In place of calculations or measurements, all entries below give a machine-learned model's estimate of what the named method would yield. Some random noise has been added.

The pair binding energy (energy of the isolated neutral defects minus that of the neutral pair) for Na occupying one W site directly beside substitutional Se on the S site in monolayer WS2, according to ML-estimated HSE06, is 0.36 eV.
As for an extra Ta atom between lattice sites trapped at the O vacancy in TiO2 (I41/amd), the binding energy (energy released when two neutral defects form a neutral pair) with ML-estimated HSE06 comes out at 0.0 eV.
System: a defect pair in La2O3 with an interstitial Au atom next to a single Au interstitial (remark: all defects neutral); functional: ML-estimated HSE06; defect-defect binding energy: 2.31 eV.
In the case of the Sr-on-Ca substitution paired with interstitial Mo at nearest-neighbour distance in CaF2 (Fm-3m), the neutral complex binding energy from ML-estimated HSE06 is 1.01 eV.
Entry for N at an interstitial site directly beside one Pt atom in an interstitial position in α-Al2O3: ML-estimated HSE06 pair stabilization energy (energy saved by combining two neutral defects into a neutral complex) = 5.8 eV.
System: the Al-on-Sn substitution with a single Ti interstitial as its nearest neighbour in litharge-type SnO (remark: all defects neutral); functional: ML-estimated HSE06; binding energy: 0.4 eV.
What does ML-estimated HSE06 give for the association energy (energy released on pairing, with all species neutral) of the 1NN complex of an interstitial Zn atom with the P-on-O substitution in litharge-type SnO? 1.41 eV.
We consider a complex of the N_i defect and an extra Pt atom between lattice sites at nearest-neighbour separation in 4H-SiC, for which the ML-estimated HSE06 neutral-pair binding energy is 3.89 eV.
We consider the In-on-N substitution and the O vacancy on neighbouring sites in Si2N2O (Cmc21), for which the ML-estimated HSE06 neutral-pair binding energy (positive when the pair is more stable than its separate neutral parts) is about 3.0 eV.
For an interstitial vanadium atom immediately neighbouring Sr occupying one Be site in BeO, we find the ML-estimated HSE06 binding energy (separated minus paired, all defects neutral) to be 0.20 eV.
Note on interstitial O with one Mo atom in place of a host Zn atom as its nearest neighbour in zinc-blende ZnSe: complex binding energy (sum of the two neutral formation energies minus that of the neutral pair) with ML-estimated HSE06 is 3.4 eV.
For a single vanadium interstitial paired with a single Cu interstitial at nearest-neighbour distance in polar orthorhombic HfO2, ML-estimated HSE06 gives the pair binding energy (energy of the isolated neutral defects minus that of the neutral pair) as about 0.6 eV.
The ML-estimated HSE06 number for the pair binding strength (energy by which the neutral pair lies below its separate neutral constituents) of a complex of one Br atom in place of a host O atom and one Au atom in an interstitial position at nearest-neighbour separation in rutile TiO2 is 1.51 eV.
Evaluating the pair binding strength (energy by which the neutral pair lies below its separate neutral constituents) for the Au-on-Y substitution immediately neighbouring H at an interstitial site in bixbyite Y2O3 with ML-estimated HSE06 gives about 4.78 eV.
When an extra Cl atom on the monolayer as a nearest neighbour of a single Cu atom replacing W in monolayer WS2 is treated with ML-estimated HSE06, the pair stabilization energy (energy saved by combining two neutral defects into a neutral complex) is about 1.65 eV.
Based on ML-estimated HSE06, the defect-pair binding energy (all species neutral, positive for attraction) for interstitial Cr with one Li atom in place of a host Ge atom as its nearest neighbour in quartz-type GeO2 is estimated at 9.6 eV.
